Output of a DFT surrogate (not calculations).

We ran ML-r²SCAN and HSE06 on Ba2FeTaO6 (Fmmm) and found that its total IR intensity is 14428 km/mol.
We ran ML-r²SCAN on BiGa2InO6 (P2_1, no. 4) and found that its total IR intensity is 8014 km/mol.
We ran ML-r²SCAN on Ga2Ba3N4 (Pnna, no. 52) and found that its total IR intensity is 9423 km/mol.
We ran ML-r²SCAN on NiZnTb4B2O11 (P1, no. 1) and found that its total IR intensity is 14313 km/mol.
When MoRu2Ba3O9 (P6_3/mmc, no. 194) is calculated with ML-r²SCAN+U and HSE06, the total IR intensity is 17207 km/mol.
When CdSr2Ba3Te6 (C2/m, no. 12) is calculated with ML-r²SCAN+rVV10 and r²SCAN, the total IR intensity is 1958 km/mol.
When CdC2O2N2H6Cl2 (P-1, no. 2) is calculated with ML-r²SCAN+rVV10 and r²SCAN, the total IR intensity is 6847 km/mol.
When HRuSeO (C2/c, no. 15) is calculated with ML-r²SCAN+U and HSE06, the total IR intensity is 4381 km/mol.
We ran ML-r²SCAN on CrH2TeO2F4 (Pmn2_1, no. 31) and found that its total IR intensity is 7764 km/mol.
We ran ML-r²SCAN on Ga2Si3 (R3m) and found that its total IR intensity is 122 km/mol.
We ran ML-r²SCAN on InSi3P2 (P1) and found that its total IR intensity is 1102 km/mol.
When Ac2Ba3O5Cl2 (I4/mmm, no. 139) is calculated with ML-r²SCAN, the total IR intensity is 7201 km/mol.
We ran ML-r²SCAN+rVV10 and PBEsol+U on SnCdMgP2S9 (Pm-3m, no. 221) and found that its total IR intensity is 5120 km/mol.
When ScAsO2S2 (P21) is calculated with ML-r²SCAN+rVV10 and r²SCAN, the total IR intensity is 4303 km/mol.
We ran ML-r²SCAN on MgCaP3H7 (Cmc2_1, no. 36) and found that its total IR intensity is 3126 km/mol.
We ran ML-r²SCAN+U and HSE06 on NaPbO3 (Pnma) and found that its total IR intensity is 2576 km/mol.